Estimates, from a fitted model

# ML-estimated mean atomic volume [Å³]; ML-estimated bulk modulus [gigapascals]
Dy10H16CoO10 (P-1, #2) 10.9, 100
GdPdF 17.4, 100
Sm3ZrSb5 26, 73
ScFeNiSe4 19.6, 61
La6Te3I5 36, 26
Ba4RhTaO8 15.9, 110
La8P11Te18 28, 43
Ba5Zr3Cl22 28, 24
Bi3Ba3NO10 17.8, 51
Fe4SnP10O33 12.7, 55
K2NaMg3InF12 13.4, 54
SrAu4S6F2 21, 33
NaPrPdO3 14.0, 100
Mn2BrO3 15.0, 46
SrHf2O5 13.4, 150
PH4C2SO 12.3, 9